Machine-learning estimates, not calculations

Crystal  Theory  Remark  Result
I-42d ZnGeAs2(110) on F-43m AlP(110)  ML-estimated r2SCAN+rVV10  -  interface separation energy 1.94 J m-2
face-centered cubic Pd(100) grown on orthorhombic Fe3C(110)  ML-estimated r2SCAN+rVV10  -  interface separation energy 4.11 J m-2
monoclinic ZrTe3(001) grown on monoclinic Nb2Se(100)  ML-estimated r2SCAN+rVV10  -  interface separation energy 0.99 J m-2
R-3 Pd20Te7(01-12) on Pm-3m Pd3Sn(100)  ML-estimated r2SCAN+rVV10  -  interface separation energy 2.79 J m-2
Cmc21 Si2N2O(110) on Pnma SrCaGe(001)  ML-estimated r2SCAN+rVV10  -  interface separation energy 1.66 J m-2
Cmc21 MoP2(010) on P63/mmc YSF(0001)  ML-estimated r2SCAN+rVV10  this method failed a lab check: work of separation  interface separation energy 0.4 J m-2
Hf(0001) in contact with molybdenum disilicide-type WSi2(110)  ML-estimated r2SCAN+rVV10  this method has passed no lab check, and failed one on pairs that react  work of interfacial separation per unit area 4.53 J m-2
R-3m RbYS2(0001) on Pnma BaCu2Se2(101)  ML-estimated r2SCAN+rVV10  -  interface separation energy 0.32 J m-2
α-Ga(111) grown on MAX-phase Zr2InN(0001)  ML-estimated r2SCAN+rVV10  -  interface separation energy 3.51 J m-2
Cmcm YGe(001) on Pm-3m CoAl(110)  ML-estimated r2SCAN+rVV10  -  interface separation energy 2.59 J m-2
tetragonal AlInAs2(100) [zincblende (110)] grown on monoclinic As2S3(010)  ML-estimated r2SCAN+rVV10  -  interface separation energy 0.46 J m-2
orthorhombic BaAg2(011) grown on B2 HoHg(100)  ML-estimated r2SCAN+rVV10  -  interface separation energy 1.56 J m-2